Estimates, from a fitted model

For each compound: ML-estimated average atomic volume [Å³ per atom]; ML-estimated θ_D [kelvins]; ML-estimated ΔH_f [eV/atom]
Sr2GeO4 | 15.02, 401, -2.9
Fe2Mo0.96S0.04O6 | 11.48, 475, -1.8
YSc4Al8 | 18.99, 507, -0.56
Rb2PMnO4 | 16.88, 306, -2.4
Ca3MgCoO6 | 11.52, 511, -2.7
Mn2NiH6O6 | 8.31, 469, -1.4
Ag1.8Se0.94S0.06 | 20.6, 150, -0.12
Ag2H2AuNClF3 | 14.16, 151, -0.77
Ba2InO5Tb | 17.42, 321, -2.9
HfMoFe2O6 | 11.15, 413, -2.3
NaMgFeF6 | 12.46, 450, -3.1
Ia-3d Ba3Al2Ge3O12 | 13.51, 468, -2.9
Y5Gd2.1Eu0.9O12 | 14.96, 427, -3.8
Pnma TmTeAs | 24.2, 259, -1.2
Fe1.75Ni0.25P | 11.30, 465, -0.51
TbPdC4 | 14.23, 336, -0.12
Hf5Si2C2 | 15.57, 374, -0.9
CaClO | 19.36, 298, -2.6
CsCdBiTe3 | 38.3, 121, -0.58
Li6O16Si5Zn3 | 10.74, 582, -2.7
Y2.91Gd0.09Hf | 29.9, 222, -0.07
KCo3H6S2O14 | 9.85, 440, -1.4
BaTlFe2O5 | 14.01, 340, -1.9
CaPbS3 | 24.3, 228, -1.1
orthorhombic CeErSe3 (Pnma) | 25.9, 228, -2.1
Pt3H3O2N4Br | 13.43, 214, -0.06
Na6CoF8 | 12.65, 449, -2.8
tetragonal YbAl4 (I4/mmm) | 20.1, 344, -0.29
RbAgZrSe3 | 26.6, 179, -1.2
ErGe2ClO4 | 15.01, 341, -2.4
La0.04Pr1.96Br5 | 31.3, 169, -2.2
K2CoBr4 | 32.6, 151, -1.5